Estimated by a model fitted to DFT

Calculations on Lu on Hf's site next to interstitial Ni in monoclinic HfO2 in P21/c with estimated hybrid DFT (HSE06) yield a pairing energy (energy cost of separating the pair) for Lu_Hf^{-1} + Ni_i^{+3} -> (Lu_Hf–Ni_i)^{+2} of 0.94 eV.

With ML-estimated hybrid DFT (HSE06), we obtain for beryllium at the silicon position adjacent to niobium at the carbon position in 4H-silicon carbide in P63mc a pairing energy (energy cost of separating the pair) for Be_Si^{0} + Nb_C^{+1} -> (Be_Si–Nb_C)^{+1} of 3.12 eV.

Calculations on interstitial H next to interstitial N in alpha-Al2O3 in R-3c with estimated hybrid DFT (HSE06) yield a pairing energy (energy cost of separating the pair) for H_i^{-1} + N_i^{-1} -> (H_i–N_i)^{-2} of 0.07 eV.